A fitted model's guesses (not first-principles results)

[ML-DFT (r2SCAN)] In3Al deposited on a-Al2O3 (remark: a learned potential made the glass): work per unit area to separate the interface without relaxation = 0.7 J/m^2
[ML-hybrid DFT (HSE06)] amorphous Ge33Sb7S60 (remark: a learned potential made the glass): predicted gap without tail states = 2.6 eV
[ML-BEEF-vdW, on RPBE's structures] GaAu6Zn2 (#136), (301) surface plane: E_ads(H) from BEEF-vdW = 0.3 eV
[ML-hybrid DFT (HSE06)] Y6In3Cu6GePb2 (#71): predicted bandgap = 0.0 eV